Surrogate-model predictions

With ML-predicted r2SCAN, we obtain for substitutional Ga on the Ni sublattice diffusing with a Ni vacancy in NiSi2 (Fm-3m) (fluorite-type) a migration barrier of 3.42 eV.
With ML-predicted HSE06, we obtain for C on N's site next to interstitial Cu in h-BN (P63/mmc) (remark: shallow levels aren't counted) a 0/-2 level below the conduction band minimum of 0.09 eV.
Calculations on the Ca_Zr substitutional defect immediately neighbouring one Mo atom in place of a host Zr atom in baddeleyite (ZrO2) with estimated HSE06 yield a binding energy of the pair in charge state 0 of 1.06 eV.
Calculations on As_i in charge state -1 in rhombohedral YOF with ML-estimated r2SCAN yield a diffusion barrier of 1.12 eV.
With ML-predicted HSE06, we obtain for the F_O-Cu_i complex in alpha-Al2O3 (R-3c) a binding energy for all-neutral constituents of 3.06 eV.
Calculations on P_As + V_As complex with charge +1 in AlAs (F-43m) (zinc-blende) with estimated r2SCAN yield a migration barrier of 2.49 eV.
Calculations on Be occupying one Si site in the first coordination shell of one Se atom in place of a host C atom in 4H-SiC (P63mc) with ML-HSE06 (remark: shallow levels aren't counted) yield a transition level above valence band (+1/0) of 0.05 eV.
With ML-predicted r2SCAN, we obtain for the In_Ni-V_Ni pair in orthorhombic NiSi a migration enthalpy of 2.6 eV.
Calculations on Nb_Zr with a neighbouring V_Zr in ZrN (rock-salt) with ML-estimated r2SCAN yield a kinetic barrier to long-range diffusion of 4.44 eV.
Calculations on Si on As's site next to interstitial Li in ZB GaAs with estimated HSE06 yield an equilibrium binding energy at the valence band's top of 0.37 eV.
Calculations on interstitial Sc diffusion in Cu2O (Pn-3m) (cuprite, charge +3) with ML-r2SCAN yield an activation energy for migration of 0.61 eV.
With estimated HSE06, we obtain for the Cu_Hf substitutional defect next to the W-on-Hf substitution in Hf0.5Zr0.5O2 in hafnia's polar orthorhombic form, with Hf and Zr in alternate (001) planes a binding energy of the pair in charge state -3 of 0.21 eV.